ML-r2SCAN gives amorphous SiO2/HfO2 with an oxide layer of 50% Ba and 50% Tl (remark: a learned potential made the glass; this method failed a lab check; the HfO2 is largely crystalline) a threshold voltage shift of -1.28 V.
an ML model of a learned potential predicts that amorphous Si<sub>0.8</sub>Sr<sub>0.15</sub>Ta<sub>0.05</sub>O<sub>1.017</sub>N<sub>0.572</sub> has a mass per unit volume of 3.3 g/cc.
ML-r2SCAN+rVV10 gives amorphous Sc<sub>86</sub>O<sub>14</sub> (mass density 2.408 g cm⁻³) (remark: a learned potential made the glass) an E<sub>form</sub> of -0.7 eV/atom.
ML-r2SCAN+rVV10 predicts that amorphous Ni oxide (remark: a learned potential made the glass) has a Young's modulus (Y) of 109 GPa.
ML-r2SCAN+rVV10 with HSE06 band edges predicts that Pna2<sub>1</sub> ZnGeN<sub>2</sub> (100) grown on R-3m YOF (0001) has a valence band discontinuity ΔE<sub>v</sub> (positive if higher in ZnGeN<sub>2</sub>) of 1.5 eV.
ML-r2SCAN+rVV10 gives Mg<sub>18</sub>GeSe<sub>6</sub>S<sub>13</sub> (01-12) (R-3, rhombohedral) an E<sub>surf</sub> of 0.7 J m⁻².
ML-r2SCANh gives Ti<sub>7</sub>Mg<sub>16</sub>GeO<sub>32</sub> (C2/m, monoclinic) a predicted energy band gap of 4.4 eV.
ML-r2SCAN+rVV10 gives the Sc<sub>2</sub>Si<sub>2</sub>O<sub>7</sub> (111)/Tl (0001) interface (remark: this method failed a lab check) an interfacial work of separation of 0.4 J m⁻².